Surrogate-model predictions

Task: estimate the ML-predicted HSE06 result for Se$_{\mathrm{Si}}$-v$_{\mathrm{C}}$ in 4H-silicon carbide.
Answer: binding energy E$_{b}$ (Fermi level in the middle of the gap, positive if bound) 2.45 eV

Task: estimate the surrogate HSE06 result for W$_{\mathrm{Ga}}$-Ga$_{\mathrm{i}}$ in wurtzite gallium nitride [P6$_{3}$mc].
Answer: binding energy E$_{b}$ (W$_{\mathrm{Ga}}^{•}$ + Ga$_{\mathrm{i}}^{•••}$ → (W$_{\mathrm{Ga}}$-Ga$_{\mathrm{i}}$)$^{••••}$, positive if bound) -0.65 eV

Q: What does ML-predicted HSE06 give for In$_{\mathrm{Al}}$-Mn$_{\mathrm{i}}$ in sapphire (alumina)?
A: The binding energy E$_{b}$ (In$_{\mathrm{Al}}^{×}$ + Mn$_{\mathrm{i}}^{•}$ → (In$_{\mathrm{Al}}$-Mn$_{\mathrm{i}}$)$^{•}$, positive if bound) is 0.2 eV.

Q: What does ML-predicted HSE06 give for Cu$_{\mathrm{i}}$-Li$_{\mathrm{i}}$ in alpha-quartz silica?
A: The binding energy E$_{b}$ (Cu$_{\mathrm{i}}$′ + Li$_{\mathrm{i}}^{•}$ → (Cu$_{\mathrm{i}}$-Li$_{\mathrm{i}}$)$^{×}$, positive if bound) is 1.95 eV.

Q: What does ML-HSE06 give for Ba$_{\mathrm{In}}$-O$_{\mathrm{In}}$ in cubic indium oxide?
A: The binding energy E$_{b}$ (Fermi level at the host's own trapped hole's level, positive if bound) is 1.17 eV.

Q: What does surrogate HSE06 give for Nb on Zr's site next to interstitial Na in monoclinic ZrO2 [P21/c]?
A: The binding energy E$_{b}$ (Nb$_{\mathrm{Zr}}^{•}$ + Na$_{\mathrm{i}}^{•}$ → (Nb$_{\mathrm{Zr}}$-Na$_{\mathrm{i}}$)$^{••}$, positive if bound) is -0.04 eV.

Task: estimate the estimated HSE06 result for N$_{\mathrm{O}}$-Ta$_{\mathrm{Zr}}$ in ordered Hf$_{0.5}$Zr$_{0.5}$O$_{2}$ [Pc] (alloy in an ordered configuration).
Answer: binding energy E$_{b}$ (N$_{\mathrm{O}}$′ + Ta$_{\mathrm{Zr}}^{•}$ → (N$_{\mathrm{O}}$-Ta$_{\mathrm{Zr}}$)$^{×}$, positive if bound) 0.49 eV

Q: What does estimated HSE06 give for Sc$_{\mathrm{Hf}}$-N$_{\mathrm{i}}$ in monoclinic hafnium oxide [P2$_{1}$/c]?
A: The binding energy E$_{b}$ (Sc$_{\mathrm{Hf}}$′ + N$_{\mathrm{i}}^{•••}$ → (Sc$_{\mathrm{Hf}}$-N$_{\mathrm{i}}$)$^{••}$, positive if bound) is 1.4 eV.